Rough figures, taken from calculations and perturbed at random

approximate HSE06 gives the boron–chlorine complex ($\mathrm{B_{C}}$–$\mathrm{Cl_{C}}$) in 4H-SiC an E$_{b}$ for $\mathrm{B_{C}}$[-] + $\mathrm{Cl_{C}}$[-] ⇌ ($\mathrm{B_{C}}$-$\mathrm{Cl_{C}}$)[2-] (energy cost of separating the pair) of 0.58 eV. approximate HSE06 predicts that the carbon–gallium complex ($\mathrm{C_{O}}$–$\mathrm{Ga_{Al}}$) in sapphire (Al$_{2}$O$_{3}$) has an E$_{b}$ for $\mathrm{C_{O}}$[2-] + $\mathrm{Ga_{Al}}$[0] ⇌ ($\mathrm{C_{O}}$-$\mathrm{Ga_{Al}}$)[2-] (energy cost of separating the pair) of 0.52 eV. approximate HSE06 gives the hafnium–hafnium complex ($\mathrm{Hf_{Zr}}$–$\mathrm{Hf_{Zr}}$) in monoclinic ZrO$_{2}$ (P2$_{1}$/c) an E$_{b}$ for Fermi level at the host's own trapped hole's level (energy cost of separating the pair) of 0.17 eV. approximate HSE06 gives Ar migration by the interstitial mechanism in BN (P63/mmc) (hexagonal, charge 0) an energy barrier for migration within the (0 0 1) plane of 0.35 eV. approximate r2SCAN predicts that the silicon–vacancy pair moving on the hafnium sublattice in HfO$_{2}$ (P2$_{1}$/c) (monoclinic, q = -4) has a barrier to migration in the [1 $\bar{1}$ $\bar{1}$] direction of 4.82 eV. approximate HSE06 gives the nitrogen–zirconium complex ($\mathrm{N_{O}}$–$\mathrm{Zr_{Si}}$) in low quartz (SiO$_{2}$) a charge-state transition level (0/-) referenced to the VBM of 3.67 eV. approximate HSE06 predicts that the carbon–titanium complex ($\mathrm{C_{O}}$–$\mathrm{Ti_{Hf}}$) in ordered Hf$_{0.5}$Zr$_{0.5}$O$_{2}$ (Pc) (ordered alloy structure) has an E$_{b}$ for $\mathrm{C_{O}}$[2+] + $\mathrm{Ti_{Hf}}$[0] ⇌ ($\mathrm{C_{O}}$-$\mathrm{Ti_{Hf}}$)[2+] (energy cost of separating the pair) of 1.67 eV. approximate HSE06 gives the gallium–tin complex ($\mathrm{Ga_{Ge}}$–$\mathrm{Sn_{Ge}}$) in diamond-cubic Ge an E$_{b}$ for $\mathrm{Ga_{Ge}}$[-] + $\mathrm{Sn_{Ge}}$[0] ⇌ ($\mathrm{Ga_{Ge}}$-$\mathrm{Sn_{Ge}}$)[-] (energy cost of separating the pair) of -0.15 eV. approximate HSE06 predicts that the copper–zinc complex ($\mathrm{Cu_{Zn}}$–$\mathrm{Zn_{i}}$) in wurtzite ZnO (P6$_{3}$mc) (remark: Cu_Zn–Zn_i(+2) has rearranged away from the named sites) has an E$_{b}$ for $\mathrm{Cu_{Zn}}$[0] + $\mathrm{Zn_{i}}$[2+] ⇌ ($\mathrm{Cu_{Zn}}$-$\mathrm{Zn_{i}}$)[2+] (energy cost of separating the pair) of 0.69 eV. approximate HSE06 gives F on O's site next to a vacancy of O in HfSiO4 (I41/amd) a charge-state transition level (2-/3-) referenced to the VBM of 6.5 eV. approximate HSE06 gives the zinc–fluorine complex ($\mathrm{Zn_{In}}$–$\mathrm{F_{i}}$) in bixbyite In$_{2}$O$_{3}$ (remark: Zn_In–F_i(0) can rearrange into a lower defect; the host may rearrange around Zn_In–F_i(0); Zn_In–F_i can rearrange into a lower defect) a charge-state transition level (0/-) referenced to the VBM of 0.89 eV. approximate HSE06 gives the carbon–vacancy complex ($\mathrm{C_{N}}$–$\mathrm{Vac_{N}}$) in wurtzite AlN (P6$_{3}$mc) a charge-state transition level (3+/2+) referenced to the VBM of 0.75 eV. approximate HSE06 gives the vacancy–fluorine complex ($\mathrm{Vac_{Si}}$–$\mathrm{F_{i}}$) in Si-I an E$_{b}$ for neutral pair from neutral constituents (energy cost of separating the pair) of 3.2 eV. approximate HSE06 gives C on Ga's site next to Sc on Ga's site in wurtzite GaN (P63mc) an E$_{b}$ for Fermi energy at the conduction band edge (energy cost of separating the pair) of 0.29 eV. approximate HSE06 gives the arsenic–antimony complex ($\mathrm{As_{Si}}$–$\mathrm{Sb_{Si}}$) in zinc-blende Si$_{0.5}$Ge$_{0.5}$ (F$\bar{4}$3m) (ordered alloy structure) an E$_{b}$ for neutral pair from neutral constituents (energy cost of separating the pair) of 0.3 eV. approximate HSE06 predicts that the beryllium–lithium complex ($\mathrm{Be_{Ga}}$–$\mathrm{Li_{Ga}}$) in monoclinic Ga$_{2}$O$_{3}$ has an E$_{b}$ for neutral pair from neutral constituents (energy cost of separating the pair) of 1.08 eV.